Pr3WO6Br3 (space group P63/m) by ML-r²SCAN -> effective longitudinal optical phonon frequency 46.8 meV
Bi2OSe2 (space group R3m) by ML-r2SCAN+rVV10 and r2SCAN -> effective longitudinal optical phonon frequency 25.9 meV
MgSO3 (space group P1) by ML-r²SCAN -> effective longitudinal optical phonon frequency 66.2 meV
DyScS4 (space group Cmme) by ML-r²SCAN -> effective longitudinal optical phonon frequency 35.7 meV
CaSiMoO6 (space group P21) by ML-r²SCAN -> effective longitudinal optical phonon frequency 65.6 meV
Sr4Mg3Hg3Se10 (space group P-1) by ML-r²SCAN -> effective longitudinal optical phonon frequency 18.9 meV
CaF2 (space group P4/mmm) by ML-r²SCAN -> effective longitudinal optical phonon frequency 55.5 meV
Ca2GaTaO6 (space group P-31m) by ML-r²SCAN -> effective longitudinal optical phonon frequency 73.3 meV
RbZnBe3I9 (space group P-6c2) by ML-r²SCAN -> effective longitudinal optical phonon frequency 20.1 meV
Ca3GaN3 (space group P63/m) by ML-r²SCAN -> effective longitudinal optical phonon frequency 61.6 meV
BaScCuTe2S (space group Cmcm) by ML-r2SCAN+rVV10 and r2SCAN -> effective longitudinal optical phonon frequency 26.6 meV
Rb2GePt3O9 (space group P63/m) by ML-r²SCAN -> effective longitudinal optical phonon frequency 41.7 meV